Output of a DFT surrogate for materials that may not exist (not first-principles results)

ML-r²SCAN+rVV10 predicts that bilayer Ta2CS2 (remark: this method failed a lab check) has a W_sep of 0.385 J m-2.